Estimated by a model fitted to DFT

4H-SiC (P63mc), Se on C's site next to a vacancy of C
functional: ML-estimated HSE06
binding energy for Se_C(+2) + v_C(0) → Se_C–v_C(+2): 1.22 eV